According to ML-r²SCAN+rVV10, amorphous Si85Cu15 oxynitride with 71% N (remark: a learned potential made the glass) has a Young's modulus of 190 GPa.
At the ML-r²SCAN+rVV10 level, amorphous C73Si15O12 at 2.616 g/cm³ (remark: a learned potential made the glass) shows a Young's modulus of 252 GPa.
At the ML-r²SCAN+rVV10 level, non-crystalline 78Ta2O5·22Al2O3 (remark: a learned potential made the glass) shows a Young's modulus of 94 GPa.
According to ML-r²SCAN+rVV10, amorphous Ba45Ta29In13Sc13 oxide (remark: a learned potential made the glass) has a Young's modulus of 63 GPa.
According to ML-r²SCAN+rVV10, amorphous Ti36In32Sn32 oxide (remark: a learned potential made the glass) has a Young's modulus of 118 GPa.
At the ML-r²SCAN+rVV10 level, non-crystalline 74.9ZnO·22.6SnO2·2.6Ga2O3 (remark: a learned potential made the glass) shows a Young's modulus of 105 GPa.
According to ML-DFT (r2SCAN), amorphous La60Zn40 (remark: a learned potential made the glass; the modulus is about 15% above a fully relaxed glass's) has a Young's modulus of 34.4 GPa.
At the ML-DFT (r2SCAN) level, a-Ni48Ti28B24 (remark: a learned potential made the glass; the modulus is about 15% above a fully relaxed glass's) shows a Young's modulus of 161 GPa.